Machine-learning estimates, not calculations

LaAlO3, 0 state of interstitial Co, rhombohedral by estimated r2SCAN => hopping barrier for long-range diffusion 1.51 eV
zinc-blende GaP [F-43m], nearest-neighbor pair of O at a P site and a La atom occupying a Ga site by ML-HSE06 => charge-neutral pair binding energy 1.15 eV
CaF2, Lu(i)^+3, fluorite-type by ML-estimated r2SCAN => migration barrier 2.8 eV
Ga2O3 [C2/m], migration of interstitial Ba, β-phase, charge +2 by estimated HSE06 => migration barrier 1.23 eV
tetragonal ZrO2, mobile interstitial In in the +3 charge state by ML-predicted r2SCAN => migration barrier 2.1 eV
C [Fd-3m], F_C-Ge_C pair by ML-HSE06 (remark: shallow levels aren't counted) => +1/0 level, VBM-referenced 2.19 eV
zinc-blende InP, single Hf atom replacing In adjacent to a single Zn atom replacing In by ML-HSE06 => energy lowering upon pairing, Hf_In(+1) + Zn_In(-1) → Hf_In–Zn_In(0) 0.3 eV
HfO4Si [#141], interstitial vanadium diffusion, zircon-type, net charge +5 by ML-estimated r²SCAN => migration barrier 1.09 eV